Within ML-r2SCAN+rVV10 with HSE06 band edges, antisite Rb on the Mn sublattice (Rb_Mn) in Rb₂MnSe₂ [Ibam, No. 72] (in the growth that favours it most) (remark: further charges may be stable) is found to have a formation energy with Fermi level in mid gap of 1.29 eV. Within ML-r2SCAN+rVV10 with HSE06 band edges, the tetragonal BaWO₄(001)/monoclinic Lu₂SiO₅(20-1) heterointerface is found to have a valence offset (film less substrate) of -0.81 eV. Within ML-r2SCAN+rVV10, the N-ended Ti₃AlN(001)–Cu₃Au(111) interface (remark: this method failed a lab check) is found to have a work of separation of 2.68 J/m². Y3Ir4Ga4 [I-43m] was studied in ML-r2SCAN, where its bulk modulus equals 140 GPa. Within ML-r2SCAN, Ca₂CuGa₆ [P-3m1, No. 164] is found to have a formation energy of -0.37 eV per atom. Within ML-r2SCAN, the BaLa₂H₇ (001) surface [I4/mmm, No. 139] is found to have a work function of 1.97 eV. La₂YPd₂ [P4/mbm, No. 127] was studied in ML-r2SCAN (remark: without LO-TO splitting), where its highest zone-center phonon frequency equals 140 cm⁻¹. C2H7GdO8S [P-1] was studied in ML-r2SCANh, where its formation energy equals -1.42 eV per atom.